Estimated by a model fitted to DFT

## P6222 TaGe2(0001) on P63/mmc Co(0001)
ML-estimated r2SCAN+rVV10 results
separation work: 3.82 J m-2

## Pm-3m SrMg(110) on I4/mmm In(101)
ML-estimated r2SCAN+rVV10 results
separation work: 1.42 J m-2

## NbSe$_2$(0001) [P6$_3$/mmc]/VB$_2$(10$\bar{1}$2) [P6/mmm]
ML-estimated r2SCAN+rVV10 results
separation work: 1.81 J m-2

## Ag(110) [Fm$\bar{3}$m]/NdCd(100) [Pm$\bar{3}$m]
ML-estimated r2SCAN+rVV10 results
separation work: 2.22 J m-2